ML estimates:

Task: estimate the ML-r2SCAN+rVV10 result for glassy aluminum magnesium oxynitride (Mg/(Al+Mg) = 0.48, N/(N+O) = 0.5) (remark: a learned potential made the glass).
Answer: density 2.92 g/cm³

Task: estimate the ML-r2SCAN+rVV10 result for Rb2KInAs2 (space group Ibam).
Answer: hole mass 1.54 m_e